Learned estimates of DFT results for possibly hypothetical materials:

| Crystal | Symmetry | Case | Theory | Median group speed of heat-conducting phonon modes [km s⁻¹] |
|---|---|---|---|---|
| RbGdCdTe3 | Cmcm | at 300 K | ML-r²SCAN+rVV10 | 1.3 |
| K4Al3Ti3O12 | Cmm2, #35 | at a temperature of 300 K | ML-r2SCAN | 3.0 |